These calculated values have been blurred a little, so none is exact

approximate r2SCAN gives vacancy-assisted diffusion of substitutional Sc on Al sites in AlN (q=-3) a barrier to migration along the (0 0 1) plane of 2.81 eV.

approximate HSE06 predicts that Hf at the Si position next to a vacant Si site in α-quartz SiO2 (space group No. 154) (remark: Hf_Si–v_Si(-4) can rearrange into a lower defect; Hf_Si–v_Si(-4) has rearranged away from the named sites; Hf_Si–v_Si(-4) may not be converged; Hf_Si–v_Si can rearrange into a lower defect; v_Si(-4) may not be converged) has an E_b (Hf_Si^0 + Va_Si^4- -> (Hf_Si-Va_Si)^4-, energy released on pairing) of 1.32 eV.

approximate HSE06 predicts that F at the Te position next to a vacant Cd site in CdTe has an E_b (F_Te^1+ + Va_Cd^2- -> (F_Te-Va_Cd)^1-, energy released on pairing) of 0.99 eV.

approximate HSE06 predicts that Cl on O's site next to Ga on Al's site in α-Al2O3 (space group R-3c) has an E_b (Cl_O^1+ + Ga_Al^1+ -> (Cl_O-Ga_Al)^2+, energy released on pairing) of -0.05 eV.

approximate HSE06 predicts that C at the N position next to Zn at the Ga position in GaN has an E_b (neutral pair from neutral constituents, energy released on pairing) of 0.74 eV.

approximate HSE06 gives Zr at the Hf position next to a vacant O site in ferroelectric orthorhombic HfO2 an E_b (Zr_Hf^0 + Va_O^2- -> (Zr_Hf-Va_O)^2-, energy released on pairing) of -0.23 eV.

approximate r2SCAN predicts that Cr migration by the interstitial mechanism in TiO2 (space group I41/amd) (anatase, charge +3, unpaired electrons: 3) has a migration energy (E_m) for three-dimensional transport of 1.28 eV.

approximate HSE06 predicts that an oxygen divacancy in hexagonal La2O3 (space group No. 164) (remark: v_O–v_O(+4) may not be converged) has a (3+/4+) level relative to the valence band maximum of 3 eV.

approximate HSE06 predicts that La diffusing interstitially in zinc-blende BN (space group No. 216) (q=+3) (remark: In r2SCAN a form with the displaced host atom further from the guest, or the host further rearranged, lies up to 1.0 eV below the lowest compact form) has a migration energy (E_m) for three-dimensional transport of 4.23 eV.

approximate HSE06 gives a substitutional As atom next to a substitutional N atom in diamond (C) a (1+/2+) level relative to the valence band maximum of 2.03 eV.

approximate r2SCAN predicts that vacancy-assisted diffusion of substitutional Y on In sites in bixbyite In2O3 (space group No. 206) (q=-3) has a migration energy (E_m) for three-dimensional transport of 2 eV.

approximate HSE06 gives B on Si's site next to La on Hf's site in HfSiO4 (space group I41/amd) (remark: the host may rearrange around B_Si–La_Hf(+1)) an E_b (E_F at the VBM, energy released on pairing) of 0.78 eV.

approximate HSE06 gives Al at the Si position next to a Si-on-C antisite in 4H-SiC (space group No. 186) a (0/1+) level relative to the valence band maximum of 0.94 eV.

approximate HSE06 predicts that H diffusing interstitially in tetragonal ZrO2 (space group No. 137) (q=+1) has a migration energy (E_m) for three-dimensional transport of 0.1 eV.

approximate HSE06 predicts that Al at the Si position next to P at the Si position in tetragonal ZrSiO4 (space group No. 141) has a (2-/0) level relative to the valence band maximum of 6.16 eV.

approximate r2SCAN gives Ga diffusing interstitially in Si (q=+1) a migration energy (E_m) for three-dimensional transport of 1.53 eV.